KNa2BN2 [I4/mmm], interstitial Na | ML-r2SCAN with HSE06 band edges (remark: further charges may be stable) | trap level E_t − E_v (0/+1) 3.12 eV
junction between β-Ga2O3 and β-Ga0.5Al1.5O3, strained to β-Sc2O3 (010) | an ML model of a dielectric-dependent hybrid + spin-orbit coupling (remark: this method failed a lab check) | VBM of β-Ga2O3 relative to β-Al1.5Ga0.5O3 0.17 eV
Fr2LaTh5O11N [P2_1/m, No. 11] | ML-DFT-HSE06 | predicted E_g 3.39 eV
As2MgMoO6 [P-1, No. 2] | ML-r2SCAN+U | effective mass (holes) 6.2 m₀
junction between In0.25Al0.75P0.4375Sb0.5625 and Al0.4375In0.5625As, strained to Al0.25Ga0.75Sb (001) | ML-HSE06 + spin-orbit coupling (remark: this method failed a lab check) | CBM of In0.5625Al0.4375As relative to In0.25Al0.75P0.4375Sb0.5625 -0.48 eV
ErPt5Pd2(001) [I4/mmm, No. 139] | ML-DFT-r2SCAN | vacuum work function 5.03 eV
BeSnAsP [I212121] | ML-DFT-r2SCAN | static k value 12.5
C22H24GdF4O4 [P-1, No. 2] | ML-r2SCAN+rVV10 | shear elastic modulus 6.3 GPa
Ca2N [Fd-3m] | ML-DFT-r2SCAN | predicted E_g 0.00 eV
amorphous (Ge0.41Hf0.37Te0.22)O2 | ML-r2SCAN+rVV10 (remark: a learned potential made the glass) | volumetric mass density 6.11 g/cm³
a-Ga0.8Ti0.2O1.16N0.29 on GaAs | ML-r2SCAN with hybrid band edges (remark: a learned potential made the glass; this method failed a lab check) | CBO (Ga0.8Ti0.2O1.16N0.29 relative to GaAs) 0.43 eV
In5As3Te3 [Pmm2, No. 25], Pm replacing In (Pm_{In}), in the growth that favours it most | ML-r2SCAN with HSE06 band edges (remark: further charges may be stable) | E_form (E_F at midgap) 1.44 eV